# Predictions of a model fitted to DFT (not calculations)

- YHo3Te6 in P21/m: ML-r2SCAN mean electron mass 0.57 m_e